{"compound": "KMg4O10", "space_group": "Pm", "method": "ML-r²SCAN+U", "magnetic moment [μB/atom]": 0.033}
{"compound": "Sc2CrSbSe6", "space_group": "P1", "method": "ML-r²SCAN+rVV10", "elastic constant (C11) [GPa]": 90}
{"compound": "Cd(0001) on CaMoO4(001)", "method": "ML-r²SCAN+rVV10", "remark": "this method failed a lab check", "contact angle [degrees]": 100}
{"compound": "SrCaTeO5", "space_group": "C2/c", "method": "ML-r²SCAN", "strongest infrared line's intensity [km/mol]": 886}